{"compound": "InGaAs (93.75% In)/InAlSb (12.5% In) heterostructure on a (001) GaSb substrate", "method": "ML-HSE06 with spin–orbit coupling", "remark": "this method failed a lab check", "hole barrier from the first layer into the second [eV]": -0.28}
{"compound": "SrIr4In8", "space_group": "I4/mmm", "system": "(110) surface", "method": "ML-r²SCAN", "work function [eV]": 3.60}
{"compound": "Ni2P2O7", "space_group": "P21/c, monoclinic", "system": "phosphorus vacancy, Δμ at the growth limit of lowest defect ΔHf", "method": "ML-r²SCAN with HSE06 band edges", "remark": "further charges may be stable", "formation energy with Fermi level in mid gap [eV]": 5.50}
{"compound": "ZnGa2SnP4", "space_group": "I-42m, tetragonal", "method": "ML-r²SCAN", "electronic permittivity": 9.9}
{"compound": "C12H19N3O2", "space_group": "P-1", "method": "ML-r²SCAN", "electronic permittivity by r2SCAN": 2.64}
{"compound": "MoIr on top of InAlAs2 (110)", "method": "ML-r²SCAN with HSE06 band edges", "remark": "this method failed a lab check", "electron barrier [eV]": 0.41}
{"compound": "Pd3Te2 (010) (Cmcm)/CoPt (001) (P4/mmm) interface", "method": "ML-r²SCAN+rVV10", "remark": "this method failed a lab check", "work of separation [J/m²]": 2.97}
{"compound": "Mg5ZnIn6Ga18Cu3", "space_group": "R3, rhombohedral", "method": "ML-r²SCAN", "energy of formation [eV per atom]": 0.01}
{"compound": "NbSn2 on GaN(10-10)", "method": "ML-r²SCAN with HSE06 band edges", "remark": "this method failed a lab check", "electron barrier [eV]": 0.87}
{"compound": "β-Al0.25In0.25Ga1.5O3/β-Al0.75Ga1.25O3 on β-Al0.75Ga1.25O3(001)", "method": "an ML model of a dielectric-dependent hybrid with spin–orbit coupling", "remark": "this method failed a lab check", "hole barrier from the first layer into the second [eV]": 0.11}
{"compound": "RbAgAu2S2", "space_group": "C2/m", "system": "(11-1) surface", "method": "ML-RPBE", "adsorption energy of H by RPBE [eV]": 0.97}
{"compound": "C3H8N10O4", "space_group": "P-1", "method": "ML-G0W0 from HSE06 with spin-orbit coupling", "predicted band gap [eV]": 5.42}